| Crystal | Symmetry | Case | Method | Ionization potential (IP) [eV] |
|---|---|---|---|---|
| Rb4Mo2O6S2·3H2O | C2/c | (110) surface, from the bulk band edges | ML-HSE | 6.50 |
| CuWO3Cl2(1 0 -1) surface | P21/m | from the bulk band edges | ML-r²SCAN | 7.63 |
| Ni2OS(0 0 1) surface | Pmmn | from the bulk band edges | ML-HSE | 6.14 |
| YTaSb2O9(0 0 1) surface | P21 | from the bulk band edges | ML-r²SCAN | 7.42 |
| Sr2PO3N | Cmcm | (110) surface, from the bulk band edges | ML-HSE | 5.21 |
| MgY2Te2Se2 | P2/m | (111) surface, from the bulk band edges | ML-HSE | 5.47 |
| Mg3Fe4P6O24(0 1 0) surface | P-1 | from the bulk band edges | ML-HSE | 8.41 |
| calcium metagermanate (CaGeO3) | C2/c | (1 0 0) face, from the bulk band edges | ML-HSE | 6.81 |